# Neural-network predictions for known or invented materials

ML-DFT-r2SCAN gives Li2RuPt4Si3 (P-4m2) a lateral contraction ratio ν of 0.341.
ML-r2SCAN+rVV10 gives HgSr2S5 (Pnma) a lateral contraction ratio ν of 0.283.
ML-DFT-r2SCAN gives Nb10Ga6C (P-31m) a lateral contraction ratio ν of 0.254.
ML-DFT-r2SCAN gives ZrSrN (P3m1) a lateral contraction ratio ν of 0.304.
ML-DFT-r2SCAN gives LuGd3O6 (R-3) a lateral contraction ratio ν of 0.319.
ML-DFT-r2SCAN gives SnAl3Ca4 (Pmm2) a lateral contraction ratio ν of 0.239.
ML-DFT-r2SCAN predicts that Be15Cu8Ti6 (Fm-3m) has a lateral contraction ratio ν of 0.205.
ML-DFT-r2SCAN gives AuGa2Sc2Sr3Ba3 (C2) a lateral contraction ratio ν of 0.280.
ML-DFT-r2SCAN predicts that Ba5ZnGa5Si2Ge3 (R3m) has a lateral contraction ratio ν of 0.212.
ML-DFT-r2SCAN predicts that LaNiAl4Ga2 (R-3m) has a lateral contraction ratio ν of 0.226.
ML-DFT-r2SCAN predicts that Ti2CrSiPd5 (P-421c) has a lateral contraction ratio ν of 0.355.
ML-DFT-r2SCAN predicts that Ag4Al2Ca (P4/mmm) has a lateral contraction ratio ν of 0.339.
ML-DFT-r2SCAN predicts that Rh2Ni2Cu2Ga4Ca (P4/nmm) has a lateral contraction ratio ν of 0.318.
ML-DFT-r2SCAN predicts that Ga2Ca3As4 (Pnnm) has a lateral contraction ratio ν of 0.229.
ML-r2SCAN+rVV10 predicts that Mn3P2S8 (P-3m1) has a lateral contraction ratio ν of 0.260.
ML-DFT-r2SCAN predicts that Sr3ScY4 (P4/mmm) has a lateral contraction ratio ν of 0.248.